Estimates for ideal, clean interfaces

Within ML-r2SCAN+rVV10, P-421c Pd4Se(001) on Fd-3m ZrW2(110) is found to have a separation work of 5.4 J m-2.